Estimates from a network trained on simulations

When CaZrO3 (001) covered by Cd (0001) is calculated with ML-r2SCAN+rVV10 (remark: this method failed a lab check), the interfacial work of separation is 0.62 J/m2.
When Hf-terminated HfB2 (0001) covered by Os (0001) is calculated with ML-r2SCAN+rVV10 (remark: this method failed a lab check), the interfacial work of separation is 5.93 J/m2.
When NiSi2 (111) covered by Ni (111) is calculated with ML-r2SCAN+rVV10 (remark: this method failed a lab check), the interfacial work of separation is 3.68 J/m2.
We ran ML-r2SCAN+rVV10 on Ag(111) on Sc-ended ScB2(0001) (aluminium diboride structure) (remark: this method failed a lab check) and found that its interfacial work of separation is 2.78 J/m2.
When MoSi2 (001) covered by V (110) is calculated with ML-r2SCAN+rVV10 (remark: this method failed a lab check), the interfacial work of separation is 4.85 J/m2.
When LaGaO3 (120) covered by W (110) is calculated with ML-r2SCAN+rVV10 (remark: this method failed a lab check), the interfacial work of separation is 2.12 J/m2.
When HfN (110) covered by AgMg (110) is calculated with ML-r2SCAN+rVV10 (remark: this method failed a lab check), the interfacial work of separation is 2.46 J/m2.
We ran ML-r2SCAN+rVV10 on YPO4 (100) covered by Cr (110) (remark: this method failed a lab check) and found that its interfacial work of separation is 1.10 J/m2.
When NiAl(110) on Ti-ended CaTiO3(010) (orthorhombic perovskite structure) is calculated with ML-r2SCAN+rVV10 (remark: this method failed a lab check), the interfacial work of separation is 1.21 J/m2.
When HfC (001) covered by Ir (111) is calculated with ML-r2SCAN+rVV10 (remark: this method failed a lab check), the interfacial work of separation is 3.53 J/m2.
When B-terminated NbB2 (0001) covered by Na (110) is calculated with ML-r2SCAN+rVV10 (remark: this method failed a lab check), the interfacial work of separation is 2.08 J/m2.
When HfSi2 (101) covered by Cu3Au (111) is calculated with ML-r2SCAN+rVV10 (remark: this method failed a lab check), the interfacial work of separation is 2.75 J/m2.